Estimates, from a fitted model

# ML-estimated Debye temperature [K]; ML-estimated thermal conductivity [W/(m K)]; ML-estimated highest zone-center phonon frequency [meV]; ML-estimated bulk modulus [GPa]; ML-estimated shear modulus G [GPa]
LiPdCl: 240, 10.7, 40.7, 46, 18.2
palladium tetrachloride (PdCl4): 170, 3.26, 53.0, 16, 7.8
Be13Y: 1000, 59, 106, 110, 124
ZrP1.51S0.49: 480, 9.5, 50.3, 140, 76
ScCo6Si4: 580, 15.3, 59.8, 190, 111
LuCu2B: 320, 27.5, 66.3, 130, 60
BeZrNi2Sb2: 370, 5.2, 46.1, 110, 64
LiSi2 (Fddd): 570, 8.0, 59.2, 63, 39.9
GdFe6Ge6: 430, 5.6, 40.9, 150, 82
Rb0.82Ba0.18SbO3: 390, 2.17, 96.8, 90, 49.2
Cr3In: 370, 8.0, 33.7, 120, 60
Tb2MnCoGe3: 320, 2.16, 35.5, 100, 56
Au0.86Ru0.14: 160, 25.6, 21.3, 170, 31.5
Sr2Mn2CuAs2S2 (I4/mmm): 250, 2.00, 35.5, 54, 34.5
RbPd2Se2: 160, 3.74, 28.6, 32, 12.8
ScRe4Si2: 340, 10.7, 55.3, 260, 109
Tl2Si3: 210, 9.4, 47.4, 53, 24.5
CoN3Se: 300, 8.3, 172, 43, 27.3
chalcopyrite magnesium germanium arsenide: 300, 8.3, 38.9, 63, 27.4
Re2Au4Se8: 140, 1.52, 32.6, 31, 15.4
CaCrWO6: 410, 3.39, 108, 100, 52
Mn0.6Zn0.1667Fe0.4Sn0.1667C0.3333: 390, 5.1, 75.4, 130, 72
Nb0.72Zr0.28: 220, 16.8, 27.1, 140, 26.0
YSbPd2: 200, 11.7, 20.8, 110, 24.8
SrCu2Fe(PO4)3: 490, 2.99, 144, 100, 48.3
Sr3Cr2(SiO4)3 (Ia-3d): 630, 4.28, 118, 150, 88
AgIrTe: 180, 4.24, 25.2, 110, 30.1
Al1.21Te1.4S0.6 (P-3, trigonal): 210, 1.67, 56.9, 27, 15.7
LaAs0.2P0.8O3: 380, 2.37, 126, 100, 42.1
Nb2ZnSe4: 250, 1.62, 38.3, 78, 37.0
SmNiSi: 290, 8.1, 41.8, 110, 44.0
TiSbPt: 260, 4.52, 29.0, 140, 48.7